formula	space group	system	method	remark	result
Ba₄AsSb	No. 141	-	ML-r²SCAN	-	elastic shear modulus 11.9 GPa
CaBe8N6	I-4	Be migration by the vacancy mechanism, charge: 2, path: the easiest	ML-HSE06 on a learned potential's paths	-	diffusion barrier 1.18 eV
YbPa2BeB14	C2/c	-	ML-HSE	-	predicted band-gap energy 0.00 eV
β-AlGaO3/β-Al1.5Ga0.5O3 on β-Ga2O3(010)	-	-	an ML model of a dielectric-dependent hybrid with spin–orbit coupling	this method failed a lab check	band offset VBM(β-AlGaO₃) − VBM(β-Al₁.₅Ga₀.₅O₃) 0.13 eV
Fe2As on AlGaN2(0001)	-	-	ML-r2SCAN with HSE06 band edges	this method failed a lab check	electron Schottky barrier 1.30 eV
Ta₄Zn₃Sn₃As₂O₂₁	No. 4	-	ML-r²SCAN	-	me* 1.92 m0
Sc₂Ti₄O₁₁	No. 15	-	ML-r²SCAN	-	me* 4.5 m0
C14H11N3S	Pca21	-	ML-r²SCAN	-	optical dielectric constant calculated with r2SCAN 3.19
junction between LaY₀.₇₅Al₀.₂₅O₃ and LaScO₃ on KTaO₃(001)	-	-	an ML model of a dielectric-dependent hybrid with spin–orbit coupling	this method failed a lab check	band offset VBM(LaAl₀.₂₅Y₀.₇₅O₃) − VBM(LaScO₃) -0.03 eV
Sr₂TiO₄	No. 14	-	ML-r²SCAN	-	ΔEf -3.32 eV/atom
BeGa₂O₄(121) surface	No. 62	-	ML-r²SCAN	-	VBM depth below vacuum 7.11 eV
Fm-3m Cu (100) on top of P-3m1 Hf₂N₂S (01-11)	-	-	ML-r2SCAN+rVV10 with HSE06 band edges	this method failed a lab check	electron Schottky barrier 0.32 eV